Machine-learning estimates, not calculations

Crystal & Method & Remark & Work of interfacial separation [J/m^2] \\
\hline
P63/mcm Hf5Si3(10-10) on P6/mmm NbAu2(10-10) & ML-r²SCAN+rVV10 & - & 4.4 \\
trigonal HfTe$_2$(0001)/cubic Ge(100) stack & ML-r²SCAN+rVV10 & this method failed a lab check: work of separation & 0.5 \\